Source of all values: a machine-learned model estimating the named method's output, not calculations or measurements. Some random noise has been added.

According to estimated HSE06, the complex binding energy (sum of the two neutral formation energies minus that of the neutral pair) for a single Si atom replacing N and a single B interstitial in adjacent positions in the AlN lattice equals 5.3 eV.
Question: For the Au-on-Cd substitution with O on the Te sublattice as its nearest neighbour in zinc-blende CdTe, what is the binding energy (drop in energy from two distant neutral defects to one neutral pair) in estimated HSE06? Answer: -0.1 eV.
With estimated HSE06, the binding energy (energy released when two neutral defects form a neutral pair) for a vacancy left by a missing Al atom and Ru substituting for La side by side in LaAlO3 is 0.8 eV.
Modelling a defect pair in rutile SnO2 with an extra Ta atom between lattice sites next to the P_O substitutional defect with estimated HSE06, one finds that the complex binding energy (sum of the two neutral formation energies minus that of the neutral pair) is 2.9 eV.
